Neural-network predictions for real and hypothetical materials.

| Crystal | Space group | Functional | Direct absorption onset at α = 10 μm⁻¹ [eV] |
|---|---|---|---|
| VBaSbS6 | P-1 | ML-r2SCAN+rVV10 shifted to the HSE06 gap | 1.99 |
| TcH3C2O2Br2 | P-1 | ML-r2SCAN+rVV10 shifted to the HSE06 gap | 2.85 |
| Fr2PbNpCl8 | P2/m | ML-r2SCAN+rVV10 shifted to the HSE06 gap | 4.10 |
| Bi2CdMnTe4Br2 | C2/m | ML-r2SCAN shifted to the HSE06 gap | 2.16 |
| Mg2CrTaN4 | P2/m | ML-r2SCAN shifted to the HSE06 gap | 2.68 |
| C5H5AgClN5O4 | P-1 | ML-r2SCAN+rVV10 shifted to the HSE06 gap | 4.73 |
| K2AgRhCl6 | C2/m | ML-r2SCAN+U+rVV10 shifted to the HSE06 gap | 3.21 |
| Al2MgTe4 | I-42m | ML-r2SCAN+rVV10 shifted to the HSE06 gap | 3.24 |
| Ba5O4Se | Immm | ML-r2SCAN+rVV10 shifted to the HSE06 gap | 4.07 |
| BiY3O6 | Fmm2 | ML-r2SCAN shifted to the HSE06 gap | 4.12 |
| Lu2Li7I10Cl | P-1 | ML-r2SCAN+rVV10 shifted to the HSE06 gap | 4.14 |
| CuCs2Br2F2 | Cmce | ML-r2SCAN+rVV10 shifted to the HSE06 gap | 3.57 |
| calcium gallate | Pm | ML-r2SCAN shifted to the HSE06 gap | 5.52 |
| C7H5Cl2NS | P21/c | ML-r2SCAN+rVV10 shifted to the HSE06 gap | 4.22 |
| CsCu2NbTe4 | Pna21 | ML-r2SCAN+rVV10 shifted to the HSE06 gap | 2.18 |
| ScBiK2Se4 | P2/m | ML-r2SCAN shifted to the HSE06 gap with spin–orbit coupling | 2.29 |
| C20H16Re2Br2O4Mn2 | P-1 | ML-r2SCAN+rVV10 shifted to the HSE06 gap | 4.25 |
| Ir2Te2O5Cl2 | P-4 | ML-r2SCAN shifted to the HSE06 gap | 3.55 |
| V2Mg2CuO8 | P-1 | ML-r2SCAN+U shifted to the HSE06 gap | 4.53 |
| Na5BiP4O14 | P-1 | ML-r2SCAN shifted to the HSE06 gap | 6.25 |
| Li6F4O | Cmcm | ML-r2SCAN shifted to the HSE06 gap | 8.30 |
| BiAlB2O6 | R-3c | ML-r2SCAN shifted to the HSE06 gap | 5.48 |
| MnCaLi2I8 | P-1 | ML-r2SCAN+U+rVV10 shifted to the HSE06 gap | 0.91 |
| Fe2GeI2 | R-3m | ML-r2SCAN+rVV10 shifted to the HSE06 gap | 1.33 |
| K2(SH)Br | P21/m | ML-r2SCAN+rVV10 shifted to the HSE06 gap | 5.72 |
| Mg2Cd3TeS4 | I-4m2 | ML-r2SCAN+rVV10 shifted to the HSE06 gap | 3.71 |
| Ni2CaO4 | P2/c | ML-r2SCAN+U shifted to the HSE06 gap | 2.77 |
| Nb2Sn2Cu3O12 | C2/m | ML-r2SCAN shifted to the HSE06 gap | 3.79 |
| HfRb2H6 | P-62m | ML-r2SCAN shifted to the HSE06 gap | 5.17 |
| PuCe2Mg3N6 | C2/m | ML-r2SCAN shifted to the HSE06 gap | 2.23 |
| Ca3HgF8 | Pm-3m | ML-r2SCAN shifted to the HSE06 gap | 6.85 |
| CrHf3Rb2S3O3 | C2 | ML-r2SCAN shifted to the HSE06 gap | 2.13 |